# Predictions of a model fitted to DFT for known or invented materials

At the ML-r2SCAN level, V₂Co₃As₃RuO₁₅ [P2, No. 3] shows a hole mass of 9 m_e.